Surrogate-model predictions

compound; system; method; remark; transition level ε(−1/−2) measured from the VBM [eV]
zircon-type ZrSiO4; (Cr_i–Sn_Si) defect complex; ML-predicted HSE06; shallow levels aren't counted; 5.81